| Crystal | Theory | Remark | Valence band offset of the film with respect to the substrate [eV] |
|---|---|---|---|
| C2/c Ba2ZnO3(001) on R-3m NaTmS2(0001) | ML-r²SCAN+rVV10 with HSE06 band edges | 4f levels left out | -0.7 |
| SnTe (111) [Fm-3m]/ZrO2 (101) [P42/nmc] heterointerface | ML-r²SCAN+rVV10 with HSE06 band edges | - | 4.5 |
| Pnma Cd2GeAs4(001) on P43212 ZnP2(001) | ML-r²SCAN+rVV10 with HSE06 band edges | - | 0.7 |
| AlInAs2 (100) [P-4m2] [zincblende (110)]/MgGeO3 (110) [C2/c] heterointerface | ML-r²SCAN+rVV10 with HSE06 band edges | - | 3.5 |